formula & symmetry & functional & photovoltaic efficiency limit of a 0.5 μm film from direct optical transitions [%] \\
\hline
La2ScBS6 & P21/c & ML-r2SCAN shifted to the HSE06 gap & 6 \\